Estimates from a network trained on simulations for possibly hypothetical materials (not calculations)

Q: What does ML-r2SCAN+rVV10 give for monoclinic K3V2AsSe11 [Cc]?
A: The estimated least direct gap is 1.16 eV.

Q: What does ML-r2SCAN shifted to the HSE06 gap give for rhombohedral CdTi(BiO3)2 [R-3]?
A: The onset of direct absorption at 10 per μm is 4.17 eV.

Task: estimate the ML-r2SCAN meta-GGA result for tetragonal BNbPd [P4/nmm].
Answer: reflectance (450 nm) 53.2 %

Task: estimate the ML-r2SCAN meta-GGA result for Ni2Pt6BeSi3 [F-43m].
Answer: Young's modulus 161 GPa

Q: What does ML-r2SCAN meta-GGA give for orthorhombic SrCo2Al5 [Immm]?
A: The mean interband ε2 from 800 to 2500 nm is 32.8.

Q: What does ML-r2SCAN+U give for rhombohedral YBi2NiO6 [R3]?
A: The electron mass (in the ab plane) is 5.3 m_e.

Task: estimate the ML-r2SCAN meta-GGA result for orthorhombic BeIn2O4 [Pnma].
Answer: cohesive energy 4.96 eV/atom

Task: estimate the ML-r2SCAN shifted to the HSE06 gap result for orthorhombic SrAlO(BO3) [I222].
Answer: estimated onset above band gap 0.723 eV

Task: estimate the ML-r2SCAN meta-GGA result for the (100) facet of monoclinic BeWO4 [P2/c].
Answer: estimated gap at face 3.41 eV

Task: estimate the ML-r2SCAN meta-GGA result for tetragonal Sr2Li2VCuO6 [P4122] (at 300 K).
Answer: lattice thermal conductivity (c) 1.97 W/(m K)

Task: estimate the ML-r2SCAN+rVV10 with HSE06 band edges result for O_P in monoclinic Sr2ZnBiP [P21/m] (remark: further charges may be stable).
Answer: transition level below conduction band (+1/0) 0.30 eV

Task: estimate the ML-r2SCAN+U+rVV10 result for monoclinic FeBSb2O6 [C2/c].
Answer: zero point energy 76 meV/atom

Task: estimate the ML-r2SCAN + spin-orbit coupling result for orthorhombic Cs4TlAg3SnS6 [Pnma].
Answer: valence spin splitting coefficient α 0.0000 eV Å

Task: estimate the ML-r2SCAN+rVV10 result for orthorhombic Na2NpCd21I41 [Pbca].
Answer: Young's modulus 22.2 GPa

Q: What does ML-r2SCAN shifted to the HSE06 gap + spin-orbit coupling give for triclinic Rb3Au3Br8F13 [P1]?
A: The refractive index at 589 nm is 1.96.

Task: estimate the ML-r2SCAN+rVV10 result for monoclinic KZnGaBr4 [P21/m].
Answer: distance to the next valence band 0.014 eV

Task: estimate the ML-r2SCAN+U result for cubic Li2S3 [Ia-3].
Answer: elastic constant (C11) 66 GPa

Q: What does ML-r2SCAN meta-GGA give for rhombohedral Ta7Cu6 [R-3m]?
A: The log moment slope with log volume is 3.94.

Q: What does ML-r2SCAN meta-GGA give for rhombohedral Zr3Se7Fe2 [R-3m]?
A: The lowest plasma frequency is 0.60 eV.

Task: estimate the ML-r2SCAN+U result for trigonal BaZn3O4 [P3121].
Answer: estimated least direct gap slope with log volume -2.38 eV

Q: What does ML-r2SCAN+rVV10 and r2SCAN give for tetragonal SrAl2Si4S12 [P4/mcc]?
A: The electron polaron binding is 67 meV.

Q: What does ML-r2SCAN meta-GGA give for tetragonal Cu6MoFe [P4/mmm]?
A: The elastic constant (C11) is 232 GPa.

Q: What does ML-r2SCAN meta-GGA give for tetragonal La2Pd4SeSi3 [P-4m2]?
A: The absorption of a small sphere in water (400 to 700 nm) is 23.0 μm²/μm³.

Q: What does ML-r2SCAN meta-GGA give for tetragonal Y4HfMg5 [P4/mmm]?
A: The resistivity times mean free path along best axis is 19.4 ×10⁻¹⁶ Ω m².